Machine-learning estimates, not calculations

Compound  Functional  Remark  Interface separation energy [J/m^2]
RuO₂ (101) covered by Ca (100)  ML-predicted r2SCAN+rVV10  -  3.8
P-3m1 PtSe2(0001) on Pm-3m PrB6(111)  ML-predicted r2SCAN+rVV10  -  0.63
K (100) covered by IrO₂ (100)  ML-predicted r2SCAN+rVV10  -  2.45
ScAlN₂ (010) [wurtzite (10-10)] covered by Ba₂ZrS₄ (001)  ML-predicted r2SCAN+rVV10  -  1.64
cubic CdSe (110) covered by Ta₂N (10-10)  ML-predicted r2SCAN+rVV10  this method failed a lab check: work of separation  1.75
NiGe (001) covered by Ru (0001)  ML-predicted r2SCAN+rVV10  -  3.33
TaNi₃ (100) covered by PdHg (110)  ML-predicted r2SCAN+rVV10  -  3.21
Ca₂SnO₄ (101) covered by Ru (10-11)  ML-predicted r2SCAN+rVV10  this method failed a lab check: work of separation  1.54